Output of a DFT surrogate for possibly hypothetical materials.

ML-r2SCAN run on largely disordered Ta₃Cd/a-Al₂O₃ stack, with 7 O/nm² at the interface (remark: a learned potential made the glass) finished: unrelaxed work of separation = 2.00 J/m2